Estimated by a model fitted to DFT

V3Ge(111) covered by bcc W(110)
functional: surrogate r2SCAN+rVV10
interface separation energy: 4.9 J m-2

cubic CdS(100) covered by ZrN(100)
functional: surrogate r2SCAN+rVV10
remark: this method failed a lab check: work of separation
interface separation energy: 1 J m-2

P4/mmm SrNb4O6(001) on Pm-3m HfRu(100)
functional: surrogate r2SCAN+rVV10
interface separation energy: 2.4 J m-2

RbSmSe2(10-11) covered by ScAlN2(110) [wurtzite (10-10)]
functional: surrogate r2SCAN+rVV10
interface separation energy: 0.8 J m-2

ScTaO4(110) covered by Ni3Si(100)
functional: surrogate r2SCAN+rVV10
remark: this method failed a lab check: work of separation
interface separation energy: 1.5 J m-2

PbBr2(001) covered by YH2(111)
functional: surrogate r2SCAN+rVV10
remark: this method failed a lab check: work of separation
interface separation energy: 0.8 J m-2

Ti3Al(0001) covered by ZrSi(001)
functional: surrogate r2SCAN+rVV10
interface separation energy: 3.6 J m-2

Sr(111) coating on tetragonal zirconia-type HfO2(001)
functional: surrogate r2SCAN+rVV10
remark: this method failed a lab check: a work of adhesion's change between two substrates
work of interfacial separation per unit area: 1.3 J m-2

P-3m1 Pr2O2S(0001) on F-43m ZnSe(111)B
functional: surrogate r2SCAN+rVV10
interface separation energy: 0.9 J m-2

CaMg2N2(0001) covered by ScSi(010)
functional: surrogate r2SCAN+rVV10
remark: this method failed a lab check: work of separation
interface separation energy: 1.1 J m-2

CaAgAs(10-10) covered by Y5Ge3(0001)
functional: surrogate r2SCAN+rVV10
remark: this method failed a lab check: work of separation
interface separation energy: 2.2 J m-2

MgAg(110) covered by TiAl(101)
functional: surrogate r2SCAN+rVV10
interface separation energy: 2.3 J m-2

Cu2CdSnS4(001) covered by SrHfO3(101)
functional: surrogate r2SCAN+rVV10
interface separation energy: 0.9 J m-2

Cmcm Pd3S(001) on R3c BiAlO3(11-20)
functional: surrogate r2SCAN+rVV10
remark: this method failed a lab check: work of separation
interface separation energy: 1.6 J m-2

P42/nmc ZrO2(101) on F-43m SiC(111)B
functional: surrogate r2SCAN+rVV10
interface separation energy: 2.2 J m-2

BaHCl(001) covered by Cu3Sn(001)
functional: surrogate r2SCAN+rVV10
remark: this method failed a lab check: work of separation
interface separation energy: 0.3 J m-2

Sc(0001) coating on Ti-terminated Ti2AlC(0001)
functional: surrogate r2SCAN+rVV10
remark: this method has passed no lab check, and failed one on pairs that react
work of interfacial separation per unit area: 3.3 J m-2

rhombohedral CuAlO2(01-12) covered by hexagonal C(0001)
functional: surrogate r2SCAN+rVV10
remark: this method failed a lab check: work of separation
interface separation energy: 0.4 J m-2

K(110) coating on Sr-terminated SrMoO3(001)
functional: surrogate r2SCAN+rVV10
remark: this method has passed no lab check, and failed one on pairs that react
work of interfacial separation per unit area: 0.4 J m-2

SrMnO3(110) covered by cubic GeTe(110)
functional: surrogate r2SCAN+rVV10
interface separation energy: 0.8 J m-2

Sc2O3(110) covered by Mo3Ga(110)
functional: surrogate r2SCAN+rVV10
remark: this method failed a lab check: work of separation
interface separation energy: 2 J m-2

TiSi2(010) (Fddd) covered by Nb4AlC3(0001)
functional: surrogate r2SCAN+rVV10
interface separation energy: 4 J m-2

rhombohedral Ga2O3(10-11) covered by TiS2(0001)
functional: surrogate r2SCAN+rVV10
interface separation energy: 0.3 J m-2

RbO(011) covered by Pt(111)
functional: surrogate r2SCAN+rVV10
remark: this method failed a lab check: work of separation
interface separation energy: 0.8 J m-2

CoAl2O4(111) covered by Ba3MgNb2O9(0001)
functional: surrogate r2SCAN+rVV10
interface separation energy: 1.1 J m-2

AlSb(110) covered by ScVO4(100)
functional: surrogate r2SCAN+rVV10
interface separation energy: 1 J m-2

Pt3Sn(111) coating on CaMoO4(112)
functional: surrogate r2SCAN+rVV10
remark: this method failed a lab check: a work of adhesion's change between two substrates
work of interfacial separation per unit area: 0.7 J m-2

BAsO4(100) covered by CaTe(100)
functional: surrogate r2SCAN+rVV10
interface separation energy: 0.5 J m-2

Sn(100) coating on Sn-terminated CaSnO3(010)
functional: surrogate r2SCAN+rVV10
remark: this method failed a lab check: a work of adhesion's change between two substrates
work of interfacial separation per unit area: 1.1 J m-2

NiAl(110) covered by V3Ge(110)
functional: surrogate r2SCAN+rVV10
interface separation energy: 4.3 J m-2

ScVO4(101) covered by Ta(110)
functional: surrogate r2SCAN+rVV10
remark: this method failed a lab check: work of separation
interface separation energy: 2.6 J m-2

AlP(110) covered by MgTe2(110)
functional: surrogate r2SCAN+rVV10
interface separation energy: 0.7 J m-2